Surrogate-model predictions

{"formula": "CaZn2As2(10-11) with a Ni3Sn4(100) overlayer", "xc": "ML-estimated r²SCAN+rVV10", "remark": "this method failed a lab check: work of separation", "work of interfacial separation [J m⁻²]": 1.5}
{"formula": "Au(100) with a MoP2(111) overlayer", "xc": "ML-estimated r²SCAN+rVV10", "work of interfacial separation [J m⁻²]": 2.22}
{"formula": "MgO(100) with a Li2Se(111) overlayer", "xc": "ML-estimated r²SCAN+rVV10", "work of interfacial separation [J m⁻²]": 0.49}
{"formula": "PbSe(100) with a ZrIr3(100) overlayer", "xc": "ML-estimated r²SCAN+rVV10", "remark": "this method failed a lab check: work of separation", "work of interfacial separation [J m⁻²]": 2.43}
{"formula": "Al3Sc(111)/Zr-terminated 211 MAX-type Zr2SnC(0001)", "xc": "ML-estimated r²SCAN+rVV10", "remark": "this method has passed no lab check, and failed one on pairs that react", "work of separation (WoS) [J m⁻²]": 3.26}
{"formula": "HfTe2(0001) with a NiAl(110) overlayer", "xc": "ML-estimated r²SCAN+rVV10", "work of interfacial separation [J m⁻²]": 0.48}
{"formula": "ε-GaSe(0001) with a TbHg(111) overlayer", "xc": "ML-estimated r²SCAN+rVV10", "remark": "this method failed a lab check: work of separation", "work of interfacial separation [J m⁻²]": 1.28}
{"formula": "Ca2SnO4(101) with a Pr(0001) overlayer", "xc": "ML-estimated r²SCAN+rVV10", "remark": "this method failed a lab check: work of separation", "work of interfacial separation [J m⁻²]": 1.82}
{"formula": "Pm-3m TiIr3(111) on F-43m CdTe(111)B", "xc": "ML-estimated r²SCAN+rVV10", "remark": "this method failed a lab check: work of separation", "work of interfacial separation [J m⁻²]": 2}
{"formula": "CoPt(101) with a Mo2C(010) overlayer", "xc": "ML-estimated r²SCAN+rVV10", "work of interfacial separation [J m⁻²]": 4.28}
{"formula": "TaN(10-11) [P-6m2] with a Zr5Al3C(10-10) overlayer", "xc": "ML-estimated r²SCAN+rVV10", "work of interfacial separation [J m⁻²]": 3.52}
{"formula": "Pnma Co2Si(100) on P4/mbm YB4(001)", "xc": "ML-estimated r²SCAN+rVV10", "work of interfacial separation [J m⁻²]": 4.07}
{"formula": "R-3m Sb(0001) on Pm-3m SrTl(111)", "xc": "ML-estimated r²SCAN+rVV10", "work of interfacial separation [J m⁻²]": 0.81}
{"formula": "Bi2Sn2O7(110) with a Na(110) overlayer", "xc": "ML-estimated r²SCAN+rVV10", "remark": "this method failed a lab check: work of separation", "work of interfacial separation [J m⁻²]": 1.51}
{"formula": "RuAl(110) on Ta-ended TaN(10−12) (tungsten carbide structure)", "xc": "ML-estimated r²SCAN+rVV10", "remark": "this method has passed no lab check, and failed one on pairs that react", "work of separation (WoS) [J m⁻²]": 4.17}
{"formula": "Ibam Ti6Ge5(110) on Pm-3m YMg(111)", "xc": "ML-estimated r²SCAN+rVV10", "work of interfacial separation [J m⁻²]": 3.08}